{"formula": "MnTiNbSe4", "sg": "Cm", "xc": "ML-r2SCAN", "K_0 [GPa]": 64}
{"formula": "triclinic C18H18O4S2", "sg": "P1, #1", "xc": "ML-r2SCAN", "K_0 [GPa]": 10.8}
{"formula": "tetragonal intermetallic PdHgIn2", "sg": "P4/mmm, #123", "xc": "ML-r2SCAN+rVV10", "K_0 [GPa]": 83}
{"formula": "tetragonal Pd2BiZn3AlCa7", "sg": "I4/mcm, #140", "xc": "ML-r2SCAN", "K_0 [GPa]": 42.3}
{"formula": "Sc8NTe4S3", "sg": "R-3m", "xc": "ML-r2SCAN", "K_0 [GPa]": 88}
{"formula": "monoclinic Al20As3P9S12", "sg": "Cm, #8", "xc": "ML-r2SCAN", "K_0 [GPa]": 61}
{"formula": "tetragonal strontium gold oxide Sr5Au2O8", "sg": "I4/mmm, #139", "xc": "ML-r2SCAN+rVV10", "K_0 [GPa]": 104}
{"formula": "InGaAsP", "sg": "P1", "xc": "ML-r2SCAN", "K_0 [GPa]": 70}
{"formula": "monoclinic rubidium barium neptunium sulfide Rb2BaNpS4", "sg": "P2/m, #10", "xc": "ML-r2SCAN+rVV10", "K_0 [GPa]": 37.4}
{"formula": "orthorhombic yttrium hafnium carbide Y3HfC", "sg": "Cmcm, #63", "xc": "ML-PBEsol", "K_0 [GPa]": 66}
{"formula": "orthorhombic intermetallic YFeCu", "sg": "Imma, #74", "xc": "ML-r2SCAN", "K_0 [GPa]": 92}
{"formula": "cubic lanthanum gallium antimonide LaGa31Sb32", "sg": "P-43m, #215", "xc": "ML-r2SCAN+rVV10", "K_0 [GPa]": 54}